Predictions of a model fitted to DFT

| Crystal | Space group | Case | Functional | Remark | Result |
|---|---|---|---|---|---|
| BaZnSnS4 | Fdd2 | V on Sn's site, in the growth that favours it most | ML-r2SCAN+rVV10 with HSE06 band edges | further charges may be stable | midgap formation energy 0.80 eV |
| MgSiP2 | Pna21 | Al on Mg's site, in the growth that favours it most | ML-r2SCAN with HSE06 band edges | further charges may be stable | midgap formation energy 0.24 eV |
| FeF3 | P-3c1, No. 165 | vanadium substituting for Fe, at the defect's most favorable μ limit | ML-r2SCAN with HSE06 band edges | further charges may be stable | midgap formation energy -0.15 eV |
| KBePO4 | Pna21, No. 33 | N substituting for O (N_O), at the defect's most favorable μ limit | ML-r2SCAN with HSE06 band edges | further charges may be stable | midgap formation energy 1.89 eV |
| Y3O4Br | Cmcm | N on O's site, in the growth that favours it most | ML-r2SCAN with HSE06 band edges | further charges may be stable | midgap formation energy 1.58 eV |
| ZnP2S6 | C2/c, No. 15 | F substituting for S (F_S), at the defect's most favorable μ limit | ML-r2SCAN with HSE06 band edges | further charges may be stable | midgap formation energy 1.17 eV |
| AlSb | P63mc | Re on Al's site, in the growth that favours it most | ML-r2SCAN+rVV10 with HSE06 band edges | further charges may be stable | midgap formation energy 2.87 eV |
| NaSr2SnBiS5 | R-3m, No. 166 | native Na interstitial (Na_i), at the defect's most favorable μ limit | ML-r2SCAN+rVV10 with HSE06 band edges | further charges may be stable | midgap formation energy 1.13 eV |
| Sc2Si2O7 | Fd-3m | Mg on Sc's site, in the growth that favours it most | ML-r2SCAN with HSE06 band edges | further charges may be stable | midgap formation energy -0.58 eV |
| Ag2CdSnSe3S | Cm, No. 8 | O substituting for S (O_S), at the defect's most favorable μ limit | ML-r2SCAN+rVV10 with HSE06 band edges | further charges may be stable | midgap formation energy 1.10 eV |
| Ca4P6O19 | P-1, No. 2 | As substituting for O (As_O), at the defect's most favorable μ limit | ML-r2SCAN with HSE06 band edges | further charges may be stable | midgap formation energy 2.47 eV |
| Ba6Sr3Zr6Se14O7 | C2/c, No. 15 | native Zr interstitial (Zr_i), at the defect's most favorable μ limit | ML-r2SCAN with HSE06 band edges | further charges may be stable | midgap formation energy 0.77 eV |
| CoNb2O6 | C2/c | Nb on Co's site, in the growth that favours it most | ML-r2SCAN with HSE06 band edges | further charges may be stable | midgap formation energy 0.27 eV |
| ordered InAs0.25P0.75 | Amm2, No. 38 | Sb substituting for P (Sb_P), at the defect's most favorable μ limit | ML-r2SCAN+rVV10 with HSE06 band edges | further charges may be stable | midgap formation energy 0.21 eV |
| HgInPS | R3m, No. 160 | Zn substituting for In (Zn_In) | an ML model of the study of a defect (r2SCAN+rVV10, against HSE06's band edges) | further charges may be stable | defect formation energy at mid-gap under the most favorable growth conditions 1.14 eV |
| RhSbAs | P21/c, No. 14 | O substituting for As (O_As), at the defect's most favorable μ limit | ML-r2SCAN with HSE06 band edges | further charges may be stable | midgap formation energy 2.19 eV |